Surrogate-model predictions

formula & case & method & remark & result \\
\hline
baddeleyite (zirconium(IV) oxide) & complex of chromium in an interstitial position and an yttrium dopant on a zirconium site & ML-predicted HSE06 hybrid DFT & shallow levels aren't counted & (3+/2+) triple donor level above the valence band 0.2 eV \\
tetragonal strontium titanium trioxide & tungsten hopping between interstitial positions, 2+ charge state & ML-estimated r2SCAN meta-GGA & - & migration barrier 1.92 eV \\
bulk 2H-tungsten(IV) sulfide & bromine hopping between interstitial positions, 1+ charge state & surrogate HSE06 hybrid DFT & - & migration barrier 0.78 eV \\
zircon (ZrSiO$_4$) & complex of an indium dopant on a silicon site and a beryllium dopant on a silicon site & ML-predicted HSE06 hybrid DFT & - & binding energy E$_b$ (positive if bound) for E$_F$ = E$_v$ + E$_g$/2 -0.56 eV \\